Machine-learning estimates, not calculations

| Compound | Symmetry | System | Theory | Remark | Result |
|---|---|---|---|---|---|
| GaN (gallium mononitride) | - | missing gallium atom neighboring a nitrogen self-interstitial | ML-predicted HSE06 | shallow levels aren't counted | transition level above valence band (0/-1) 2.23 eV |
| monoclinic HfO2 | P21/c | Te on O's site next to a vacancy of Hf | ML-estimated HSE06 | - | binding energy (positive if they attract) (between neutral defects) 6.75 eV |
| 4H-carborundum | P6$_3$mc, no. 186 | missing carbon atom neighboring the fluorine interstitial | ML-predicted HSE06 | - | binding energy (positive if they attract) (v_C(+1) + F_i(-1) → v_C–F_i(0)) 2.56 eV |
| α-Al2O3 | R-3c | interstitial F next to interstitial O | ML-estimated HSE06 | - | binding energy (positive if they attract) (F_i(0) + O_i(+1) → F_i–O_i(+1)) 1.01 eV |
| α-quartz silicon(IV) oxide | P3$_2$21, no. 154 | carbon substituting for oxygen neighboring an oxygen-on-silicon antisite | estimated HSE06 | - | binding energy (positive if they attract) (Fermi level at mid-gap) 4.8 eV |
| Si (elemental silicon) | - | nickel interstitial neighboring the vanadium interstitial | ML-predicted HSE06 | - | binding energy (positive if they attract) (Ni_i(0) + vanadium_i(0) → Ni_i–vanadium_i(0)) 0.42 eV |
| AlN (aluminium nitride) | - | potassium substituting for aluminum neighboring phosphorus substituting for aluminum | estimated HSE06 | - | binding energy (positive if they attract) (K_Al(0) + P_Al(+2) → K_Al–P_Al(+2)) 1.1 eV |
| h-boron nitride | P6$_3$/mmc, no. 194 | carbon substituting for boron neighboring tin substituting for boron | estimated HSE06 | - | binding energy (positive if they attract) (C_B(+1) + Sn_B(+1) → C_B–Sn_B(+2)) -0.62 eV |